ML estimates for possibly hypothetical materials (not calculations).

[ML-HSE06] Ag3ZrF7 (P1): reflectance in the transparent region below the gap = 0.0627
[ML-HSE06] CuTiO3 (copper titanate) (Pmma): reflectance in the transparent region below the gap = 0.146
[ML-r²SCAN] Na2CaH4 (Pnma): reflectance in the transparent region below the gap = 0.078
[ML-HSE06] Cs2AgSb (Cmcm): reflectance in the transparent region below the gap = 0.185